Machine-learning estimates, not calculations

With estimated r²SCAN, we obtain for diffusion of interstitial As in zirconium oxide (ZrO2) (space group #137) (tetragonal, q=+1) a migration barrier of 1.37 eV.

Calculations on diffusion of interstitial W in hafnium oxide (HfO2) (space group #14) (monoclinic, q=+1) with ML-estimated r²SCAN yield a migration barrier of 2.97 eV.

With ML-predicted r²SCAN, we obtain for diffusion of interstitial Mo in Ge (space group #227) (diamond-cubic, q=+2) a migration barrier of 0.98 eV.